{"formula": "MgGeAs2(100)/CdP2(100) interface", "xc": "ML-r2SCAN+rVV10", "remark": "this method failed a lab check", "work of separation [J/m²]": 0.81}
{"formula": "Li3Pd3V5Fe8Si8", "sg": "R3m", "xc": "ML-r2SCAN", "formation energy [eV/atom]": -0.37}